1. BaTi$_{0.25}$Zr$_{0.75}$O$_3$/LaScO$_3$ heterojunction on SrTiO$_3$(001): an ML model of a dielectric-dependent hybrid+SOC (remark: this method failed a lab check) band offset CBM(LaScO$_3$) − CBM(BaZr$_{0.75}$Ti$_{0.25}$O$_3$) 2.11 eV